Estimates from a network trained on simulations for possibly hypothetical materials:

Q: What does ML-r2SCAN give for monoclinic nickel scandium oxide (NiSc2O5) (C2/c)?
A: The compression modulus is 184 GPa.

Q: What does ML-r2SCAN give for Sm2RhGe3 (P6/mmm)?
A: The compression modulus is 99 GPa.

Task: estimate the ML-r2SCAN result for orthorhombic WB2O6 (P2221).
Answer: compression modulus 33.3 GPa

Task: estimate the ML-r2SCAN result for hexagonal Ba3O4 (P63/mmc).
Answer: compression modulus 69 GPa